At the ML-r2SCAN shifted to the HSE06 gap level, TlOCN [Pbcm] shows a predicted excess of the optical onset over the energy gap of 0.20 eV.

According to ML-r2SCAN shifted to the HSE06 gap, K2TiO3 [Pnma] has a predicted excess of the optical onset over the energy gap of 0.10 eV.

According to ML-r2SCAN+U+rVV10 shifted to the HSE06 gap, Cl₆NaRb₂Sc [#225] has a predicted excess of the optical onset over the energy gap of 0.13 eV.

According to ML-r2SCAN+U shifted to the HSE06 gap, RbCrGe2O6 [C2/c] has a predicted excess of the optical onset over the energy gap of 0.21 eV.